Calculated results with some random noise added

approximate HSE06 hybrid DFT run on 4H-SiC, Si_C-Si_C pair finished: pair binding energy for Si_C⁺ + Si_C⁺ -> (Si_C–Si_C)²⁺ (positive = bound) = 1.75 eV
approximate HSE06 hybrid DFT run on alpha-Al₂O₃, Zn_Al-Zr_Al pair (remark: Zn_Al–Zr_Al(-3) has rearranged away from the named sites; some electrons of Zn_Al–Zr_Al(-3) may be the host's own) finished: pair binding energy for Zn_Al⁻ + Zr_Al⁻ + e⁻ -> (Zn_Al–Zr_Al)³⁻ (positive = bound) = -0.13 eV